Calculated results with some random noise added

[approximate HSE06] wurtzite GaN, As_N-P_N pair: binding energy associated with As_N(+1) + P_N(0) → As_N–P_N(+1) = 0.65 eV
[approximate HSE06] α-Al2O3, nearest-neighbour configuration of the Hf_Al substitutional defect and a single H interstitial: complex binding energy, Hf_Al(+1) + H_i(-1) → Hf_Al–H_i(0) = 2.09 eV
[approximate HSE06] bulk 2H-WSe2, P on Se's site next to a vacancy of W (remark: P_Se–v_W(-3) may not be converged; P_Se–v_W can rearrange into a lower defect): energy of the -2/-3 transition above the valence band top = 1.23 eV
[approximate HSE06] monoclinic HfO2, La_Hf-S_O pair (remark: a level of La_Hf–S_O may be missing): association energy for La_Hf(-1) + S_O(+2) → La_Hf–S_O(+1) = 1.69 eV
[approximate HSE06] monoclinic ZrO2 (P21/c), one Sr atom in place of a host Zr atom in the first coordination shell of a single Si atom replacing Zr (remark: the host may rearrange around Si_Zr–Sr_Zr(0); the host may rearrange around Sr_Zr(0)): binding energy of the 0 complex = 1.39 eV
[approximate r2SCAN] InP, 0 state of the interstitial Ni atom, zinc-blende: energy barrier for diffusion (excluding formation) (in all three dimensions) = 0.54 eV
[approximate HSE06] 4H-SiC, nearest-neighbor pair of substitutional Si on the C sublattice and F replacing a C atom: binding energy associated with F_C(-1) + Si_C(0) → F_C–Si_C(-1) = 1.35 eV
[approximate r2SCAN] GeO2 (P42/mnm), interstitial C atoms in charge state +2, rutile: energy barrier for diffusion (excluding formation) (in all three dimensions) = 3.4 eV
[approximate HSE06] monoclinic Ga2O3, nearest-neighbour pair of a single Al atom replacing Ga and substitutional Li on the Ga site: energy of the -1/-2 transition above the valence band top = 1.32 eV
[approximate HSE06] diamond cubic Si (Fd-3m), nearest-neighbour configuration of the Ga_Si substitutional defect and Ga on the Si sublattice: neutral binding energy = 1 eV
[approximate r2SCAN] zinc-blende AlAs, Zn(i) [0]: energy barrier for diffusion (excluding formation) (in all three dimensions) = 1.11 eV
[approximate HSE06] wurtzite ZnO, Ag on Zn's site next to Li on Zn's site (remark: Li_Zn probably holds its hole too weakly here): energy lowering upon pairing, Ag_Zn(0) + Li_Zn(-1) → Ag_Zn–Li_Zn(-1) = 0.1 eV
[approximate r2SCAN] Si3N4, La_int(+3), β-phase: migration enthalpy (along [0 0 1]) = 0.25 eV
[approximate HSE06] C (Fd-3m), complex of substitutional oxygen on the carbon sublattice and oxygen in place of one carbon atom: binding energy (positive if they attract) (Fermi level at the conduction band's bottom) = 3.86 eV
[approximate HSE06] zinc-blende GaAs (F-43m), Zn_Ga-V_Ga complex (remark: the host may rearrange around Zn_Ga–v_Ga(-1); Zn_Ga–v_Ga can rearrange into a lower defect; v_Ga can rearrange into a lower defect): energy gain upon Zn_Ga(-1) + v_Ga(0) → Zn_Ga–v_Ga(-1) = -0.15 eV
[approximate r2SCAN] Si2N2O (Cmc21), migration of interstitial hydrogen, orthorhombic, charge +1: rate-limiting migration barrier (along [0 0 1]) = 1.75 eV
[approximate HSE06] zinc-blende BN, S_N-H_i pair (remark: S_N–H_i(+2) is lower with its parts further apart): transition level above valence band (+2/0) = 1.97 eV
[approximate r2SCAN] SiGe, Pt in interstitial configuration in charge state 0, ordered zinc-blende: activation energy for migration (in all three dimensions) = 0.08 eV
[approximate HSE06] InGaZnO4 (P2/m), Al on Ga's site next to a vacancy of O, an ordered alloy: transition level for +2/0 relative to the VBM = 3.03 eV
[approximate HSE06] α-quartz SiO2, Zr at a site normally held by Si directly beside Al on the Si sublattice (remark: the host may rearrange around Al_Si–Zr_Si(+1)): binding energy when E_F lies at the valence band's top = 0.15 eV
[approximate HSE06] cubic Sc2O3 (Ia-3), single Zr atom replacing Sc paired with F on the O sublattice at nearest-neighbour distance: neutral-state association energy = 0.44 eV
[approximate r2SCAN] CaF2 (Fm-3m), interstitial nitrogen diffusion, fluorite-type, charge +1, unpaired electrons: 2: migration energy (in all three dimensions) = 0.02 eV
[approximate HSE06] germanium, As_Ge-N_Ge pair: binding energy (positive if they attract) (Fermi level at the valence band's top) = 0.63 eV
[approximate HSE06] anatase TiO2, Y substituting for Ti: position of the 0/-1 level above the VBM = 0.8 eV
[approximate r2SCAN] HfSiO4, K interstitial carrying total charge +1, zircon-type: energy barrier for diffusion (excluding formation) (along [0 0 1]) = 0.34 eV
[approximate HSE06] wurtzite BeO (P63mc), H interstitial adjacent to an empty Be lattice site: +1/0 ionization level above the VBM = 0.61 eV
[approximate HSE06] bixbyite Y2O3, interstitial H next to interstitial O: thermodynamic charge transition level (+1/-1) from the valence band = 1.61 eV
[approximate HSE06] zircon, ZrSiO4, F atom occupying an O site paired with Y in place of one Zr atom: binding energy evaluated at mid-gap = 0.88 eV
[approximate r2SCAN] YF3 (Pnma), Ag interstitial in charge state 0, orthorhombic, unpaired electrons: 1: rate-limiting migration barrier (along [0 1 0]) = 0.29 eV
[approximate HSE06] wurtzite AlN, Ge substituting for Al paired with S on the N site: transition level above valence band (0/-1) = 5.59 eV
[approximate HSE06] LaAlO3, Ge_int, q = 0, rhombohedral (remark: r2SCAN's barrier changed by -0.39 eV from the smaller supercell to the larger, so it may not be converged in the cell's size): long-range migration barrier (in all three dimensions) = 1.46 eV
[approximate HSE06] HfZrO4 (Pc), interstitial H directly beside Al on the Zr sublattice, an ordered alloy: +1/0 level, VBM-referenced = 0.4 eV